Calculated results with some random noise added

o-hafnium oxide (space group Pca21), Ti_Hf–Al_Hf complex
functional: approximate HSE06 hybrid DFT
transition level above valence band (-2/-3): 4.56 eV

HZO (HfZrO4) (space group Pc), Ti_Hf–Sr_Hf complex, an ordered alloy
functional: approximate HSE06 hybrid DFT
binding energy (positive if they attract) (Fermi level at mid-gap): 0.51 eV

monoclinic zirconia, O_i–Nb_Zr complex
functional: approximate HSE06 hybrid DFT
binding energy (positive if they attract) (between neutral defects): 1.91 eV

tetragonal strontium titanate (space group I4/mcm), interstitial S diffusion, charge state +2
functional: approximate r2SCAN meta-GGA
migration barrier (in all three dimensions): 0.54 eV

B1 magnesium oxide, Va_Mg–Ga_Mg complex
functional: approximate HSE06 hybrid DFT
binding energy (positive if they attract) (Ga_Mg(-1) + v_Mg(-2) → Ga_Mg–v_Mg(-3)): -0.11 eV

2H-molybdenum disulfide (space group P63/mmc), W_Mo–O_S complex
functional: approximate HSE06 hybrid DFT
binding energy (positive if they attract) (O_S(0) + W_Mo(0) → O_S–W_Mo(0)): 0.11 eV

monoclinic gallium oxide, Sn_Ga–Ca_Ga complex
functional: approximate HSE06 hybrid DFT
binding energy (positive if they attract) (between neutral defects): 3.79 eV

hexagonal gallium nitride, Li_Ga–Al_Ga complex
functional: approximate HSE06 hybrid DFT
transition level above valence band (-1/-2): 0.67 eV

ZB gallium arsenide, Va_Ga–As_Ga complex
functional: approximate HSE06 hybrid DFT
remark: As_Ga–v_Ga can rearrange into a lower defect; v_Ga can rearrange into a lower defect
binding energy (positive if they attract) (between neutral defects): 1.78 eV

Si3N4 (space group P63/m), Au migration by the interstitial mechanism, β-phase, charge +1
functional: approximate HSE06 hybrid DFT
migration barrier (along [0 0 1]): 0.31 eV

hexagonal La2O3 (space group P-3m1), Ge on La's site next to Si on La's site
functional: approximate HSE06 hybrid DFT
binding energy (positive if they attract) (Ge_La(+1) + Si_La(+1) → Ge_La–Si_La(+2)): -0.48 eV

Al2O3 (space group C2/m), Ga migration by the interstitial mechanism, θ-phase, charge +1
functional: approximate HSE06 hybrid DFT
migration barrier (along [0 1 0]): 0.5 eV

CuAu-I ordered InGaAs2 (space group P-4m2), H_i–Sn_In complex, an ordered alloy
functional: approximate HSE06 hybrid DFT
transition level above valence band (+2/0): 0.41 eV

α-quartz silica (space group P3221), O_i–O_i complex
functional: approximate HSE06 hybrid DFT
binding energy (positive if they attract) (O_i(0) + O_i(+1) → O_i–O_i(+1)): 1.8 eV

wurtzite ZnO (space group P63mc), Li on Zn's site next to S on O's site
functional: approximate HSE06 hybrid DFT
remark: Li_Zn–S_O(+3) has rearranged away from the named sites; Li_Zn–S_O(+3) may not be converged; a level of Li_Zn(0) may be missing; Li_Zn probably holds its hole too weakly here; the host may rearrange around S_O(+2)
binding energy (positive if they attract) (Li_Zn(0) + S_O(+2) + h⁺ → Li_Zn–S_O(+3)): 2.68 eV

4H-SiC (space group P63mc), Sc on Si's site next to Si on C's site
functional: approximate HSE06 hybrid DFT
transition level above valence band (0/-1): 1.31 eV

wurtzite aluminum nitride (space group P63mc), Va_Al-mediated La_Al diffusion, charge state -3
functional: approximate HSE06 hybrid DFT
migration barrier (within the (0 0 1) plane): 3.34 eV

c-silicon, In_Si–B_Si complex
functional: approximate HSE06 hybrid DFT
binding energy (positive if they attract) (B_Si(-1) + In_Si(-1) → B_Si–In_Si(-2)): 0.02 eV

h-BN (space group P63/mmc), C on B's site next to Si on B's site
functional: approximate HSE06 hybrid DFT
transition level above valence band (+1/0): 3.23 eV

diamond-cubic germanium, In_Ge–Ga_Ge complex
functional: approximate HSE06 hybrid DFT
transition level above valence band (-1/-2): 0.53 eV